Estimated by a model fitted to DFT

Fd-3m LaRu2(111) on Fd-3m C(111); ML-r2SCAN+rVV10 (remark: this method failed a lab check: work of separation); W_sep: 4.4 J/m^2